Machine-learned estimates follow: all values approximate what the named method would give, and none is a calculation or measurement. Some random noise has been added.

Using ML-estimated HSE, we find that the total association energy (energy released when the vacancy and all dopants come together, all species neutral) for a vacant site bordered by one S and two Ge in substitutional positions in Si is 4.06 eV.
Question: For a dopant-vacancy complex of composition Bi4V in Si with the Au_i defect attached, what is the trapping energy (energy released when the neutral cluster binds one more neutral interstitial) in ML-estimated HSE? Answer: about 0.62 eV.
Turning to interstitial Cl next to interstitial O in diamond cubic Si (Fd-3m), the ML-estimated HSE association energy (isolated defects minus complex) for neutral pair from neutral constituents amounts to 0.5 eV.
The ML-estimated HSE value of the incremental binding energy (separate cluster and interstitial minus the combined complex, all neutral) for a vacancy decorated with four Mg on adjacent substitutional sites in diamond-cubic Ge (Fd-3m) with interstitial H attached is 2.6 eV.
Q: What is the ML-estimated HSE E_bind (neutral pair from neutral constituents, positive if bound) for O on Ge's site next to interstitial Ti in diamond-cubic Ge (Fd-3m)? A: 3.3 eV.
Next is the Au interstitial trapped by a single NV defect in α-germanium (remark: all defects neutral), where ML-estimated HSE puts the binding energy of the added interstitial at 4.17 eV.
